Estimates, from a fitted model

Here we consider Ba3GaS4I, which has an ML-estimated band gap E_g of 3.82 eV.